Estimated by a model fitted to DFT

Task: estimate the estimated hybrid DFT (HSE06) result for the C_Cd-Si_Cd associate in zinc-blende cadmium(II) telluride in F-43m, #216.
Answer: binding energy (positive if they attract) (C_Cd(0) + Si_Cd(0) → C_Cd–Si_Cd(0)) 0.61 eV

Task: estimate the ML-estimated hybrid DFT (HSE06) result for Be on Al's site next to interstitial Li in α-Al2O3 in R-3c (remark: shallow levels aren't counted).
Answer: transition level above valence band (+2/+1) 0.45 eV